{"compound": "YNi₂(100)/ZnAl₂Te₄(100)", "method": "ML-r2SCAN+rVV10", "remark": "this method failed a lab check", "W_sep [J/m2]": 1.87}
{"compound": "Pnma NiGe(101) on Pm-3m LiTl(111), fit 2", "method": "ML-r2SCAN+rVV10", "remark": "this method failed a lab check", "W_sep [J/m2]": 1.88}
{"compound": "LaPd₃(110)/Cu₂HgSiTe₄(001)", "method": "ML-r2SCAN+rVV10", "remark": "this method failed a lab check", "W_sep [J/m2]": 1.86}
{"compound": "P6/mmm SrAg5(0001) on C2/m MgV2O6(001)", "method": "ML-r2SCAN+rVV10", "remark": "this method failed a lab check", "W_sep [J/m2]": 1.01}
{"compound": "La₂O₂S(01-11)/CaO(100), lattice match 2", "method": "ML-r2SCAN+rVV10", "remark": "this method failed a lab check", "W_sep [J/m2]": 0.64}
{"compound": "Fm-3m BaO(100) on Fm-3m LaP(100)", "method": "ML-r2SCAN+rVV10", "remark": "this method failed a lab check", "W_sep [J/m2]": 0.77}
{"compound": "Fm-3m Co2MnSi(111) on Ia-3 Gd2O3(110)", "method": "ML-r2SCAN+rVV10", "remark": "this method failed a lab check", "W_sep [J/m2]": 2.10}
{"compound": "Pm-3m TlCl(110) on P-4m2 CdZnTe2(100) [zincblende (110)], fit 2", "method": "ML-r2SCAN+rVV10", "remark": "this method failed a lab check", "W_sep [J/m2]": 0.34}
{"compound": "R-3m B6As(10-11) on P21/c Sr2B2O5(001)", "method": "ML-r2SCAN+rVV10", "remark": "this method failed a lab check", "W_sep [J/m2]": 1.30}
{"compound": "SrS(100)/YPt₂(110)", "method": "ML-r2SCAN+rVV10", "remark": "this method failed a lab check", "W_sep [J/m2]": 1.26}
{"compound": "YCu₅(10-10)/Ca₃Ti₂O₇(100)", "method": "ML-r2SCAN+rVV10", "remark": "this method failed a lab check", "W_sep [J/m2]": 1.63}
{"compound": "As₂Se₃(010)/hexagonal BN(0001)", "method": "ML-r2SCAN+rVV10", "remark": "this method failed a lab check", "W_sep [J/m2]": 0.28}
{"compound": "Pt₃Ge₂(001)/CaH₂(001)", "method": "ML-r2SCAN+rVV10", "remark": "this method failed a lab check", "W_sep [J/m2]": 1.53}
{"compound": "Fm-3m TiC(100) on Fm-3m LaN(100)", "method": "ML-r2SCAN+rVV10", "remark": "this method failed a lab check", "W_sep [J/m2]": 1.34}
{"compound": "TmIn₃(111)/WSe₂(0001)", "method": "ML-r2SCAN+rVV10", "remark": "this method failed a lab check", "W_sep [J/m2]": 0.45}
{"compound": "InSe(0001) (P6₃/mmc)/KMgF₃(100)", "method": "ML-r2SCAN+rVV10", "remark": "this method failed a lab check", "W_sep [J/m2]": 0.25}
{"compound": "MnIr(112)/Pt₂Si₃(0001)", "method": "ML-r2SCAN+rVV10", "remark": "this method failed a lab check", "W_sep [J/m2]": 4.03}
{"compound": "CaGe₂O₅(100)/WSe₂(0001)", "method": "ML-r2SCAN+rVV10", "remark": "this method failed a lab check", "W_sep [J/m2]": 0.33}
{"compound": "cubic BN(110)/CdTe(110)", "method": "ML-r2SCAN+rVV10", "remark": "this method failed a lab check", "W_sep [J/m2]": 0.24}
{"compound": "I4/m Ti5Se4(110) on Fd-3m LiZn(110), fit 3", "method": "ML-r2SCAN+rVV10", "remark": "this method failed a lab check", "W_sep [J/m2]": 0.98}
{"compound": "K(110)/hexagonal GaN(10-10)", "method": "ML-r2SCAN+rVV10", "remark": "this method failed a lab check", "W_sep [J/m2]": 0.91}
{"compound": "Al(110)/YF₃(101)", "method": "ML-r2SCAN+rVV10", "remark": "this method failed a lab check", "W_sep [J/m2]": 0.49}
{"compound": "InN(10-10)/Y₆WO₁₂(11-20)", "method": "ML-r2SCAN+rVV10", "remark": "this method failed a lab check", "W_sep [J/m2]": 1.51}
{"compound": "Ag₂O(110)/Ca₄P₂O(101)", "method": "ML-r2SCAN+rVV10", "remark": "this method failed a lab check", "W_sep [J/m2]": 2.51}